Estimates, from a fitted model

ML-estimated lattice contribution to the thermal conductivity [W/(m K)]
Al5LaPd2, 4.46
SiSbPd3, 1.58
Mg3Tl2Se4, 1.41
rhombohedral FeMo6S8 [R-3, no. 148], 5.4
Ge0.1Te0.2Pb0.8Se0.9, 0.468
As2BaBe2, 5.7
Nb3CrGe, 9.5
AlAuRu2, 8.4
Ga3Au, 1.61
Yb1.2Y0.8Te3, 1.37
CoN2Sb2Ti, 6.3
CaCuIr, 4.73
CoSn3Sr, 2.08
Ag0.89InZn0.11Se2, 0.413
Zr0.03Si0.97O2, 4.17
Sr4SiAs4, 1.26
As3CeV, 4.05
Cu0.61Ag0.39InTe2, 2.04
Bi2Fe2Te5, 1.17
Nb8Co2Ge3Bi3S25, 2.05
hexagonal GaRhY [P-62m, no. 189], 3.24
S0.96Te0.04, 1.68
As2Cs2Mn, 0.93
LaNi3.35Ga8.65, 2.61